Compound & Space group & System & Theory & Remark & Result \\
\hline
melt-quenched amorphous Si$_{0.73}$Lu$_{0.27}$O$_{1.865}$ & - & - & ML-r2SCAN+rVV10 & a learned potential made the glass & tensile modulus 74 GPa \\
Zn15Co5SnRhS24 & F-43m & - & ML-r²SCAN & - & G-modulus 33.2 GPa \\
Hf$_7$Fe$_3$Co$_8$Cu$_{14}$ & No. 187 & (11-21) face & an ML model of the study of adsorption in HSE06 (starting from r2SCAN's structures) & - & oxygen adsorption energy calculated with the HSE06 hybrid functional -1.99 eV \\
a-Ga$_{0.65}$Ge$_{0.1}$As$_{0.25}$ & - & - & ML-HSE06 & a learned potential made the glass & estimated E$_g$ excluding tail states 1.87 eV \\
Dy$_2$MnSbO$_7$ & No. 74 & (031) face & ML-r2SCAN+U & 4f levels left out & ionisation energy 5.22 eV \\
2L-NbOBr$_2$ & - & - & ML-r2SCAN+rVV10 & this method failed a lab check & separation work 0.226 J m-2 \\
Li$_2$Zn$_2$S$_3$ & No. 6 & Li$_\text{i}$ migration, ion charge: 1, path: the easiest & ML-HSE06 on a learned potential's paths & - & E$_{mig}$ 0.39 eV \\
ZnMgSe (Zn content 50%)–SiGe (Ge content 43.75%) heterointerface on InP(110) & - & - & ML-HSE06 + SOC & this method failed a lab check & ΔE$_c$ (Si$_{0.5625}$Ge$_{0.4375}$ relative to Zn$_{0.5}$Mg$_{0.5}$Se) -0.54 eV \\
melt-quenched amorphous Ti$_{0.47}$Bi$_{0.29}$Zr$_{0.24}$O$_{1.855}$ & - & - & ML-r2SCAN with HSE06's shift & a learned potential made the glass; this method failed a lab check & estimated band gap energy by the Tauc method 3.78 eV \\
AuIn$_2$(111)–antimony telluride monolayer interface & - & - & ML-r2SCAN+rVV10 & - & energy per unit area to separate the interface into unrelaxed slabs 0.51 J m-2 \\
Li$_2$TlBi & No. 225 & - & ML-G₀W₀@HSE06 with spin-orbit coupling & - & estimated band gap E$_g$ 0.18 eV \\
Ti$_7$TcO$_{16}$ & No. 15 & - & ML-r²SCAN & - & ε$_∞$ 7.19 \\
melt-quenched amorphous Sb$_{0.36}$Te$_{0.19}$Se$_{0.45}$ & - & - & ML-r2SCAN+D3 & a learned potential made the glass & energy of formation -0.12 eV atom⁻¹ \\
BaGa$_2$Te$_2$Se$_2$ & No. 66 & (010) face & ML-r2SCAN+rVV10 & - & ionisation energy 4.00 eV \\
amorphous Y0.7Si0.3O1.65 on Ge & - & - & ML-r2SCAN with hybrid band edges & a learned potential made the glass; this method failed a lab check & conduction-band offset ΔE$_c$ (barrier for electrons) 3.07 eV \\
Sr$_{16}$Al$_{24}$PaO$_{48}$Ir$_3$ & No. 216 & - & ML-HSE06 & - & estimated band gap E$_g$ 0.93 eV \\
film of cubic argon(110) on tetragonal zirconium silicate (110) & - & - & ML-r2SCAN+rVV10 with HSE06 band edges & - & ΔE$_v$ (Ar relative to ZrSiO$_4$) -1.80 eV \\
Ni3IrTe4 & P-3m1 & (01-14) surface & ML-r²SCAN & - & electron work function 4.68 eV \\
amorphous SiO$_2$–HfO$_2$ dielectric stack incorporating a layer of Pr–V–O with cation fractions of 75% Pr and 25% V & - & - & ML-r²SCAN & a learned potential made the glass; this method failed a lab check; the HfO2 is largely crystalline & V$_t$ shift -0.464 V \\
Fr5AcSe4 & C2/m & - & ML-r2SCAN+rVV10 & - & estimated band gap E$_g$ 1.74 eV \\
Cu$_3$Au(111)–bismuth selenide monolayer interface & - & - & ML-r2SCAN+rVV10 & - & energy per unit area to separate the interface into unrelaxed slabs 0.93 J m-2 \\
Ba$_2$CaSeO$_6$ & No. 14 & (001) face & ML-r²SCAN & - & γ$_{surf}$ 1.04 J m-2 \\
Zn3W4Mo4 & C2/m & (201) surface & ML-r²SCAN & - & γ$_{surf}$ 2.71 J m-2 \\
GdSc$_3$Ag$_9$Sn$_{18}$ & No. 129 & - & ML-r²SCAN & - & incompressibility 67 GPa \\
tetragonal zinc fluoride (100) on a hexagonal titanium diboride (10-12) substrate & - & - & ML-r2SCAN+rVV10 & this method failed a lab check & interface separation energy 2.40 J m-2 \\
ordered Sr$_{0.5}$Ca$_{0.5}$O$_2$ & No. 12 & (100) face & ML-r²SCAN & - & ionisation energy 5.05 eV \\
Cd(0001) on CuAlO2(01−12) (delafossite structure) & - & - & ML-r2SCAN+rVV10 with HSE06 band edges & - & electron barrier height 1.32 eV \\
YMo$_4$N$_5$ & No. 15 & (110) face & ML-RPBE & - & adsorption energy of atomic hydrogen at the GGA-RPBE level -0.67 eV \\
Sr4SnI3Br & P21/c & - & ML-r2SCAN+rVV10 & - & effective mass of electrons 0.46 m_0 \\
SrSn$_2$O$_5$ & No. 2 & (010) face, from the bulk band edges & ML-HSE06 & - & ionisation energy 7.11 eV \\
Hg$_{0.25}$Zn$_{0.75}$S$_{0.0625}$Te$_{0.9375}$–zinc oxide heterointerface on ZnTe(001) & - & - & ML-HSE06 + SOC & this method failed a lab check & ΔE$_c$ (ZnO relative to Hg$_{0.25}$Zn$_{0.75}$S$_{0.0625}$Te$_{0.9375}$) -0.57 eV \\
CaAl$_3$SiN$_5$ & No. 198 & (211) face & ML-r²SCAN & - & γ$_{surf}$ 2.12 J m-2 \\